Estimated by a model fitted to DFT

- wurtzite gallium nitride, complex formed by a vacancy on the N sublattice and Be in an interstitial position: ML-predicted DFT-HSE06 pairing energy (energy cost of separating the pair) for V_N^{1-} + Be_i^{2+} -> (V_N-Be_i)^{1+} 2.68 eV